Surrogate-model predictions

{"compound": "m-ZrO2", "system": "I on the O sublattice and substitutional I on the O site on neighbouring sites", "method": "estimated HSE06", "charge-conserving binding energy for I_O(-1) + I_O(-1) → I_O–I_O(-2) [eV]": 0.53}
{"compound": "molybdenite (MoS2)", "space_group": "P63/mmc", "system": "Y on the Mo sublattice next to the Zr_Mo substitutional defect", "method": "estimated HSE06", "remark": "shallow levels aren't counted", "-2/-3 level relative to the VBM [eV]": 0.66}
{"compound": "SiC", "space_group": "P63mc", "system": "K(Si) diffusing via V(Si) in the +1 charge state, 4H", "method": "surrogate r2SCAN", "migration barrier [eV]": 4.82}
{"compound": "Y2O3", "space_group": "Ia-3", "system": "Cl_int [-1], bixbyite", "method": "ML-r2SCAN", "migration energy [eV]": 1.64}
{"compound": "Ga2O3", "space_group": "C2/m", "system": "interstitial Si diffusion, β-phase, charge +2", "method": "estimated HSE06", "migration enthalpy [eV]": 1}
{"compound": "alpha-quartz SiO2", "space_group": "P3221", "system": "N on the O sublattice adjacent to Cd on the Si sublattice", "method": "ML-predicted HSE06", "complex binding energy with E_F at the conduction band's bottom [eV]": -1.92}
{"compound": "orthorhombic Si2N2O", "system": "Ga on O's site next to interstitial F", "method": "surrogate HSE06", "binding energy (positive if they attract) (Ga_O(+1) + F_i(-1) → Ga_O–F_i(0)) [eV]": 2.69}
{"compound": "cubic BN", "system": "nearest-neighbor pair of interstitial Cl and Ag on the B site", "method": "ML-estimated HSE06", "remark": "shallow levels aren't counted", "0/-1 level, VBM-referenced [eV]": 1.78}
{"compound": "ZnS", "space_group": "F-43m", "system": "+1 state of As interstitial, zinc-blende", "method": "ML-predicted r2SCAN", "rate-limiting migration barrier [eV]": 0.8}
{"compound": "HfO2", "system": "mobile interstitial I [-1], monoclinic", "method": "ML-estimated r2SCAN", "activation energy for migration [eV]": 1.91}
{"compound": "wurtzite GaN", "space_group": "P63mc", "system": "complex of a Ni atom occupying a Ga site and interstitial Na", "method": "ML-HSE06", "binding energy (positive if they attract) (Fermi level at mid-gap) [eV]": 0.66}
{"compound": "zinc-blende GaAs", "system": "Y replacing a Ga atom beside As at a Ga site", "method": "ML-predicted HSE06", "binding energy, neutral complex from neutral partners [eV]": 0.2}
{"compound": "Si3N4", "system": "interstitial Zn atom carrying total charge 0, β-phase", "method": "ML-estimated HSE06", "migration barrier [eV]": 0.14}
{"compound": "zinc-blende ZnTe", "system": "Si_Zn–V_Zn pair carrying total charge 0", "method": "estimated r2SCAN", "migration barrier [eV]": 1.85}
{"compound": "rhombohedral LaAlO3", "system": "nearest-neighbor pair of a missing La atom and As at a La site", "method": "ML-estimated HSE06", "binding energy (positive if they attract) (As_La(+2) + v_La(-2) → As_La–v_La(0)) [eV]": 1.15}
{"compound": "crystalline InGaZnO4, with Ga and Zn ordered in rows", "system": "vacancy left by a missing O atom in the first coordination shell of Lu occupying one In site", "method": "ML-estimated HSE06", "neutral binding energy [eV]": -0.24}
{"compound": "HfSiO4", "space_group": "I41/amd", "system": "nearest-neighbor pair of Lu substituting for Si and C replacing an O atom", "method": "ML-HSE06", "remark": "shallow levels aren't counted", "+1/0 thermodynamic level (from VBM) [eV]": 3.55}
{"compound": "BAs", "space_group": "F-43m", "system": "Be migration by the interstitial mechanism, zinc-blende, charge +2", "method": "estimated r2SCAN", "migration barrier [eV]": 1.07}
{"compound": "InGaAs2", "system": "Ag atom at an interstitial site, q = +2, ordered zinc-blende", "method": "ML-HSE06", "long-range migration barrier [eV]": 0.52}
{"compound": "tungstenite (WS2)", "space_group": "P63/mmc", "system": "Hf_W-Li_W complex", "method": "estimated HSE06", "remark": "shallow levels aren't counted", "0/-1 thermodynamic level below the CBM [eV]": 1.44}
{"compound": "In2O3", "space_group": "Ia-3", "system": "vacancy-mediated carbon diffusion, bixbyite, on O's site, paired with a vacancy of O, charge -2", "method": "ML-predicted r2SCAN", "rate-limiting migration barrier [eV]": 2.52}
{"compound": "germanium-I", "system": "complex formed by substitutional nitrogen and substitutional vanadium", "method": "ML-predicted HSE06", "binding energy (positive if they attract) (N_Ge(-1) + vanadium_Ge(+1) → N_Ge–vanadium_Ge(0)) [eV]": 1.54}
{"compound": "w-AlN", "system": "Mg on Al's site next to interstitial O", "method": "ML-HSE06", "binding energy for Mg_Al(0) + O_i(0) → Mg_Al–O_i(0) [eV]": 0.99}
{"compound": "alpha-Al2O3", "space_group": "R-3c", "system": "Sn atom occupying an Al site beside Li on the Al site", "method": "ML-predicted HSE06", "binding energy of the pair in charge state -3 [eV]": -0.57}